Surrogate-model predictions for possibly hypothetical materials (not simulated directly)

We ran ML-r2SCAN+rVV10 on Cs2SrGeCl6 (Fm-3m) and found that its effective hole mass is 1.24 m_0.